Surrogate-model predictions

We ran ML-r²SCAN+rVV10 on cubic calcium(100) on a rhombohedral molybdenum disulfide (0001) substrate (remark: this method failed a lab check: work of separation) and found that its W_sep is 1.36 J/m2.
We ran ML-r²SCAN+rVV10 on tetragonal Zr₅Te₄(110) on a cubic holmium monosulfide (100) substrate and found that its W_sep is 1.04 J/m2.
When tetragonal CoGa₃(100) on an orthorhombic BaAu₂P₄(011) substrate is calculated with ML-r²SCAN+rVV10 (remark: this method failed a lab check: work of separation), the W_sep is 1.69 J/m2.
We ran ML-r²SCAN+rVV10 on cubic cobalt aluminide (110) on a cubic barium stannate (100) substrate (remark: this method failed a lab check: work of separation) and found that its W_sep is 2.26 J/m2.